{"formula": "glassy 73.4SnO₂·26.6La₂O₃", "xc": "ML-r2SCAN+rVV10", "remark": "a learned potential made the glass", "formation energy [eV/atom]": -2.56}
{"formula": "glassy Si₀.₆₉Ba₀.₃₁O₀.₇₅₉N₀.₆₂₁", "xc": "ML-r2SCAN+rVV10", "remark": "a learned potential made the glass", "formation energy [eV/atom]": -2.23}
{"formula": "melt-quenched amorphous Co₈₀Fe₅B₁₅", "xc": "ML-r²SCAN", "remark": "a learned potential made the glass", "formation energy [eV/atom]": 0.06}
{"formula": "glassy 88.4HfO₂·5.3Ta₂O₅·6.3TiO₂", "xc": "ML-r2SCAN+rVV10", "remark": "a learned potential made the glass", "formation energy [eV/atom]": -3.63}
{"formula": "glassy 47.1Al₂O₃·44.1ZrO₂·8.8GeO₂", "xc": "ML-r2SCAN+rVV10", "remark": "a learned potential made the glass", "formation energy [eV/atom]": -3.26}
{"formula": "glassy 28.2In₂O₃·29.5SnO₂·21.8MgO·20.5WO₃", "xc": "ML-r2SCAN+rVV10", "remark": "a learned potential made the glass", "formation energy [eV/atom]": -2.03}
{"formula": "glassy Sb₃₄Te₂₁S₄₅", "xc": "ML-r2SCAN+rVV10", "remark": "a learned potential made the glass", "formation energy [eV/atom]": -0.12}
{"formula": "glassy 85.7SiO₂·12.2CaO·2Al₂O₃", "xc": "ML-r2SCAN+rVV10", "remark": "a learned potential made the glass", "formation energy [eV/atom]": -3.02}
{"formula": "amorphous Si54Al27Ba19 oxide", "xc": "ML-r2SCAN+rVV10", "remark": "a learned potential made the glass", "formation energy [eV/atom]": -3.14}
{"formula": "glassy Ge₄₂Sb₃₀Te₂₈", "xc": "ML-r2SCAN+rVV10", "remark": "a learned potential made the glass", "formation energy [eV/atom]": 0.11}
{"formula": "glassy 55In₂O₃·27.9SnO₂·17.1HfO₂", "xc": "ML-r2SCAN+rVV10", "remark": "a learned potential made the glass", "formation energy [eV/atom]": -2.02}
{"formula": "glassy 63.9ZrO₂·10.1In₂O₃·17.8TiO₂·8.3La₂O₃", "xc": "ML-r2SCAN+rVV10", "remark": "a learned potential made the glass", "formation energy [eV/atom]": -3.39}
{"formula": "amorphous In49Zn31Zr10Sn10 oxide", "xc": "ML-r2SCAN+rVV10", "remark": "a learned potential made the glass", "formation energy [eV/atom]": -1.93}
{"formula": "amorphous Bi78Lu22 oxide", "xc": "ML-r2SCAN+rVV10", "remark": "a learned potential made the glass", "formation energy [eV/atom]": -1.80}
{"formula": "melt-quenched amorphous Ni₄₁Fe₃₁B₂₈", "xc": "ML-r²SCAN", "remark": "a learned potential made the glass", "formation energy [eV/atom]": -0.07}
{"formula": "glassy Si₀.₆₁Hf₀.₁₈Ca₀.₁₃B₀.₀₈O₀.₇₃₂N₀.₇₃₂", "xc": "ML-r2SCAN+rVV10", "remark": "a learned potential made the glass", "formation energy [eV/atom]": -2.13}
{"formula": "glassy Si₅₃C₄₇ (density 3.112 g/cm³)", "xc": "ML-r2SCAN+rVV10", "remark": "a learned potential made the glass", "formation energy [eV/atom]": 0.18}
{"formula": "amorphous Si67Sc23B10 oxynitride with 50% N", "xc": "ML-r2SCAN+rVV10", "remark": "a learned potential made the glass", "formation energy [eV/atom]": -2.11}
{"formula": "glassy Hf₀.₆₉Zr₀.₁₆Si₀.₁₅O₀.₈₅₈N₀.₇₆₁", "xc": "ML-r2SCAN+rVV10", "remark": "a learned potential made the glass", "formation energy [eV/atom]": -2.63}
{"formula": "glassy 51.9HfO₂·37.6SiO₂·10.5La₂O₃", "xc": "ML-r2SCAN+rVV10", "remark": "a learned potential made the glass", "formation energy [eV/atom]": -3.49}
{"formula": "melt-quenched amorphous Fe₈₉B₈P₃", "xc": "ML-r²SCAN", "remark": "a learned potential made the glass", "formation energy [eV/atom]": 0.06}
{"formula": "amorphous Mg48Ge35La12Nb5 oxide", "xc": "ML-r2SCAN+rVV10", "remark": "a learned potential made the glass", "formation energy [eV/atom]": -2.60}
{"formula": "amorphous Nb86Hf14 oxide", "xc": "ML-r2SCAN+rVV10", "remark": "a learned potential made the glass", "formation energy [eV/atom]": -2.96}
{"formula": "glassy Sn₃₂Ge₃₇Si₁₁Te₂₀", "xc": "ML-r2SCAN+rVV10", "remark": "a learned potential made the glass", "formation energy [eV/atom]": 0.10}